1. largely disordered PtY on amorphous HfSiO4 with 7 O/nm² between them: ML-r²SCAN (remark: a learned potential made the glass; this method failed a lab check) effective gate work function φm,eff 4.02 eV
2. crystalline W3HfC4 gate electrode on amorphous SiO2: ML-r²SCAN (remark: a learned potential made the glass; this method failed a lab check) effective gate work function φm,eff 4.06 eV
3. crystalline IrW gate electrode on amorphous ZrO2: ML-r²SCAN (remark: a learned potential made the glass; this method failed a lab check) effective gate work function φm,eff 4.37 eV
4. TaMg on amorphous Al2O3: ML-r²SCAN (remark: a learned potential made the glass; this method failed a lab check) effective gate work function φm,eff 3.41 eV
5. Os3Al gate electrode on amorphous Al2O3: ML-r²SCAN (remark: a learned potential made the glass; this method failed a lab check) effective gate work function φm,eff 4.23 eV
6. crystalline Al3Mn on amorphous HfO2: ML-r²SCAN (remark: a learned potential made the glass; this method failed a lab check) effective gate work function φm,eff 3.52 eV
7. Os3Nb on amorphous HfSiO4: ML-r²SCAN (remark: a learned potential made the glass; this method failed a lab check) effective gate work function φm,eff 4.43 eV
8. HfNi on amorphous Al2O3: ML-r²SCAN (remark: a learned potential made the glass; this method failed a lab check) effective gate work function φm,eff 3.76 eV
9. crystalline HfTi gate electrode on amorphous Al2O3: ML-r²SCAN (remark: a learned potential made the glass; this method failed a lab check) effective gate work function φm,eff 3.60 eV
10. crystalline Mo3V gate electrode on amorphous HfO2: ML-r²SCAN (remark: a learned potential made the glass; this method failed a lab check) effective gate work function φm,eff 3.94 eV
11. Pt3Ba gate electrode on amorphous HfO2: ML-r²SCAN (remark: a learned potential made the glass; this method failed a lab check) effective gate work function φm,eff 3.77 eV
12. crystalline Ta3ZrC4 gate electrode on amorphous Al2O3, with 7 interfacial O atoms per nm²: ML-r²SCAN (remark: a learned potential made the glass; this method failed a lab check) effective gate work function φm,eff 4.27 eV
13. CrNb gate electrode on amorphous Al2O3: ML-r²SCAN (remark: a learned potential made the glass; this method failed a lab check) effective gate work function φm,eff 3.85 eV
14. Ti gate electrode on amorphous HfSiO4, with 4.5 interfacial O atoms per nm²: ML-r²SCAN (remark: a learned potential made the glass; this method failed a lab check) effective gate work function φm,eff 4.01 eV
15. TaSi on amorphous SiO2: ML-r²SCAN (remark: a learned potential made the glass; this method failed a lab check) effective gate work function φm,eff 4.29 eV
16. largely disordered CrNb on amorphous Al2O3 with 7 O/nm² between them: ML-r²SCAN (remark: a learned potential made the glass; this method failed a lab check) effective gate work function φm,eff 4.42 eV
17. Tl3Pt gate electrode on amorphous HfO2: ML-r²SCAN (remark: a learned potential made the glass; this method failed a lab check) effective gate work function φm,eff 3.91 eV
18. largely disordered CaMg gate electrode on amorphous HfSiO4: ML-r²SCAN (remark: a learned potential made the glass; this method failed a lab check) effective gate work function φm,eff 3.58 eV
19. crystalline NbTaN2 gate electrode on amorphous HfO2, with 2 interfacial O atoms per nm²: ML-r²SCAN (remark: a learned potential made the glass; this method failed a lab check) effective gate work function φm,eff 4.19 eV
20. V3Ir gate electrode on amorphous HfO2: ML-r²SCAN (remark: a learned potential made the glass; this method failed a lab check) effective gate work function φm,eff 3.92 eV
21. RuAg gate electrode on amorphous ZrO2: ML-r²SCAN (remark: a learned potential made the glass; this method failed a lab check) effective gate work function φm,eff 4.10 eV
22. AgCo gate electrode on amorphous HfO2: ML-r²SCAN (remark: a learned potential made the glass; this method failed a lab check) effective gate work function φm,eff 4.03 eV
23. largely disordered BaTa gate electrode on amorphous Al2O3: ML-r²SCAN (remark: a learned potential made the glass; this method failed a lab check) effective gate work function φm,eff 3.08 eV
24. MnTa gate electrode on amorphous ZrO2, with 4.5 interfacial O atoms per nm²: ML-r²SCAN (remark: a learned potential made the glass; this method failed a lab check) effective gate work function φm,eff 4.04 eV
25. crystalline MnOs on amorphous HfO2: ML-r²SCAN (remark: a learned potential made the glass; this method failed a lab check) effective gate work function φm,eff 4.47 eV
26. crystalline V3NbN4 on amorphous HfO2: ML-r²SCAN (remark: a learned potential made the glass; this method failed a lab check) effective gate work function φm,eff 3.88 eV
27. GaTi gate electrode on amorphous Al2O3: ML-r²SCAN (remark: a learned potential made the glass; this method failed a lab check) effective gate work function φm,eff 4.01 eV
28. Mn3Pt gate electrode on amorphous HfSiO4: ML-r²SCAN (remark: a learned potential made the glass; this method failed a lab check) effective gate work function φm,eff 4.61 eV
29. crystalline TaMo gate electrode on amorphous Al2O3, with 2 interfacial O atoms per nm²: ML-r²SCAN (remark: a learned potential made the glass; this method failed a lab check) effective gate work function φm,eff 4.14 eV
30. Ti3Pt gate electrode on amorphous Al2O3: ML-r²SCAN (remark: a learned potential made the glass; this method failed a lab check) effective gate work function φm,eff 3.81 eV
31. WY gate electrode on amorphous Al2O3: ML-r²SCAN (remark: a learned potential made the glass; this method failed a lab check) effective gate work function φm,eff 3.37 eV
32. Zr3Sr gate electrode on amorphous ZrO2: ML-r²SCAN (remark: a learned potential made the glass; this method failed a lab check) effective gate work function φm,eff 3.55 eV